# Machine-learning estimates for real and hypothetical materials (not simulated directly)

Fm-3m NaCl(110) on P-4m2 AlGaAs2(001) [zincblende (100)] by ML-r²SCAN+rVV10 (remark: this method failed a lab check) -> work of separation per unit area 0.5 J/m^2
orthorhombic YGe₃(010)/fcc Cu(111), lattice match 2 by ML-r²SCAN+rVV10 (remark: this method failed a lab check) -> work of separation per unit area 2.8 J/m^2
Pnma PtSi(101) on R-3m RbLaO2(10-14) by ML-r²SCAN+rVV10 (remark: this method failed a lab check) -> work of separation per unit area 1.2 J/m^2
cubic Co₂MnGa(111)/cubic GaN(100) by ML-r²SCAN+rVV10 (remark: this method failed a lab check) -> work of separation per unit area 4.6 J/m^2
ζ-Fe2N-type W₂C(010)/hexagonal Nb₂AlC(0001) by ML-r²SCAN+rVV10 (remark: this method failed a lab check) -> work of separation per unit area 5.5 J/m^2
P-62m CaAgP(0001) on R-3c AlF3(0001) by ML-r²SCAN+rVV10 (remark: this method failed a lab check) -> work of separation per unit area 1.2 J/m^2
Cmcm Hf3AlN(001) on I4/mmm Sr3Ti2O7(001) by ML-r²SCAN+rVV10 (remark: this method failed a lab check) -> work of separation per unit area 1.6 J/m^2
bcc Cr(111)/cubic HfW₂(111), lattice match 3 by ML-r²SCAN+rVV10 (remark: this method failed a lab check) -> work of separation per unit area 5.6 J/m^2
cubic Sr₃SnO(110)/cubic SrTiO₃(110) by ML-r²SCAN+rVV10 (remark: this method failed a lab check) -> work of separation per unit area 1.0 J/m^2
cubic NaBr(100)/monoclinic Cu₂SiSe₃(010) by ML-r²SCAN+rVV10 (remark: this method failed a lab check) -> work of separation per unit area 0.2 J/m^2
antifluorite Be₂C(111)/trigonal SnSe₂(0001) by ML-r²SCAN+rVV10 (remark: this method failed a lab check) -> work of separation per unit area 0.6 J/m^2
TiO₂(110) [P4₂/mnm]/β-BaCu₄S₃(011) by ML-r²SCAN+rVV10 (remark: this method failed a lab check) -> work of separation per unit area 0.7 J/m^2